Surrogate-model predictions

{"formula": "diamond (carbon)", "case": "Clᵢ–Sn_C center", "xc": "ML-estimated HSE06", "binding energy (positive if they attract) (Sn_C(0) + Cl_i(0) → Sn_C–Cl_i(0)) [eV]": 0.48}
{"formula": "LiTaO3", "sg": "R3c", "case": "Ca migration by the interstitial mechanism, rhombohedral, charge +2", "xc": "ML-estimated HSE06", "migration barrier [eV]": 2.04}
{"formula": "quartz (silica)", "sg": "P3₂21, No. 154", "case": "Cᵢ–C_O center", "xc": "ML-estimated HSE06", "remark": "shallow levels aren't counted", "transition level above valence band (+2/+1) [eV]": 1.72}
{"formula": "monoclinic hafnium oxide", "sg": "P2₁/c, No. 14", "case": "W_Hf–Br_O center", "xc": "ML-estimated HSE06", "binding energy (positive if they attract) (between neutral defects) [eV]": 1.37}
{"formula": "m-zirconia", "case": "Hᵢ–Si_Zr center", "xc": "estimated HSE06", "binding energy (positive if they attract) (Si_Zr(0) + H_i(-1) → Si_Zr–H_i(-1)) [eV]": 1.48}
{"formula": "wurtzite gallium nitride", "sg": "P6₃mc, No. 186", "case": "Beᵢ–Si_N center", "xc": "estimated HSE06", "remark": "shallow levels aren't counted", "transition level above valence band (+2/+1) [eV]": 0.47}
{"formula": "2H-MoS2", "sg": "P63/mmc", "case": "As on S's site next to Hf on Mo's site", "xc": "surrogate HSE06", "binding energy (positive if they attract) (between neutral defects) [eV]": 0.43}
{"formula": "rutile germanium dioxide", "case": "Clᵢ–Fe_Ge center", "xc": "ML-estimated HSE06", "remark": "shallow levels aren't counted", "transition level above valence band (+3/+2) [eV]": 0.03}
{"formula": "In2O3", "sg": "Ia-3", "case": "Mo migration by the interstitial mechanism, bixbyite, charge +3", "xc": "estimated r2SCAN", "migration barrier [eV]": 1.74}
{"formula": "Y3Al5O12", "sg": "Ia-3d", "case": "Ta migration by the interstitial mechanism, garnet, charge +2", "xc": "ML-r2SCAN", "migration barrier [eV]": 1.44}
{"formula": "diamond cubic silicon", "case": "Niᵢ–Crᵢ center", "xc": "surrogate HSE06", "binding energy (positive if they attract) (between neutral defects) [eV]": 0.3}
{"formula": "titanium dioxide", "sg": "P4₂/mnm, No. 136", "case": "interstitial fluorine diffusion, rutile, +1 charge state", "xc": "estimated r2SCAN", "migration barrier [eV]": 1.51}